Machine-learning estimates, not calculations

| Compound | Symmetry | Case | Method | Binding energy (positive if they attract) (Al_Zn(+1) + Mn_i(+1) → Al_Zn–Mn_i(+2)) [eV] |
|---|---|---|---|---|
| InGaZnO$_{4}$ | P2/m, no. 10 | complex formed by an Al substitutional on Zn and an interstitial Mn atom, an ordered alloy | estimated DFT-HSE06 | -0.38 |